Learned estimates of DFT results for known or invented materials.

Ni6MgSb2 (space group #12) was studied in ML-r2SCAN, where its fraction of incident sunlight absorbed by an opaque specimen equals 41 %.

Sn2Co2La2N (space group #12) was studied in ML-r2SCAN, where its P(E_F) equals 1 %.

Al5NiSc (space group #123) was studied in ML-r2SCAN, where its R at λ = 633 nm equals 53 %.

Within ML-r2SCAN, HfTaAs3O12 (space group #161) is found to have a binding energy of the electron polaron of 330 meV.